compound & functional & remark & Schottky barrier height for electrons [eV] \\
\hline
Pt2Te3/AlAs (001) Schottky junction & ML-r2SCAN with HSE06 band edges & this method failed a lab check & 1.10 \\